The following values are all machine-learning estimates of the named functional's results, rather than calculations or measurements. Some random noise has been added.

According to ML-predicted HSE06, the defect-defect binding energy for SiGe (F-43m) containing a single Hf interstitial and the Re_Ge substitutional defect as nearest neighbours (remark: all defects neutral) equals 2.4 eV.
Modelling Br substituting for Si and one Li atom in an interstitial position side by side in SiGe, ordered as zinc blende (the real alloy is random) (remark: all defects neutral) with ML-predicted HSE06, one finds that the defect-pair binding energy is 0.8 eV.
Within ML-predicted HSE06, the neutral-interstitial binding energy for the vacancy-centred S4V cluster in Ge after capturing the Co interstitial comes to 1.5 eV.
Note that the ML-predicted HSE06 binding energy (separated minus paired, all defects neutral) for a defect pair in SiGe with a single Cr interstitial next to Al at a site normally held by Si is 1.5 eV.
[ML-predicted HSE06] The attachment energy (one extra neutral interstitial joining a neutral cluster, positive if bound) for Pd at an interstitial site trapped by a vacancy with four S on neighbouring lattice sites in silicon is 0.9 eV.
Going by ML-predicted HSE06, the pairwise binding energy for Ti on the Si sublattice with Pd at a site normally held by Si as its nearest neighbour in Si (remark: all defects neutral) should be 1.3 eV.
The ML-predicted HSE06 value of the full dissociation energy (cost of separating the cluster into a vacancy and individual dopants, all neutral) for a single SSeV defect in Ge is 4.9 eV.
The ML-predicted HSE06 binding energy for the Zr interstitial immediately neighbouring one Ti atom in an interstitial position in Si (Fd-3m) (remark: all defects neutral) is about 1.3 eV.
In the ML-predicted HSE06 description of the F_i defect directly beside the Sr-on-Si substitution in silicon, the complex binding energy (sum of the two neutral formation energies minus that of the neutral pair) is 2.28 eV.
According to ML-predicted HSE06, the pair binding energy (energy of the isolated neutral defects minus that of the neutral pair) for a defect pair in SiGe (F-43m) with Ru occupying one Si site next to one Pd atom in place of a host Ge atom equals 0.5 eV.
Note that the ML-predicted HSE06 pair binding strength (energy by which the neutral pair lies below its separate neutral constituents) for interstitial Al in the first coordination shell of an extra H atom between lattice sites in germanium is 1.8 eV.
Property: interstitial-to-cluster binding energy; system: a vacancy with three In on neighbouring lattice sites in silicon with the vanadium interstitial attached (remark: all defects neutral); ML-predicted HSE06 value: about 1.7 eV.
The short answer is that the ML-predicted HSE06 trapping energy (energy released when the neutral cluster binds one more neutral interstitial) for Fe at an interstitial site bound to the N4V complex in germanium is 0.9 eV.
Evaluating the binding energy for SiGe containing the Mn interstitial and substitutional N on the Ge site as nearest neighbours (remark: all defects neutral) with ML-predicted HSE06 gives about 2.1 eV.
This section concerns a pair of adjacent defects in germanium comprising one Nb atom in an interstitial position and an extra Zn atom between lattice sites, whose binding energy (cost of moving the two defects far apart, all species neutral) in ML-predicted HSE06 is 1.2 eV.
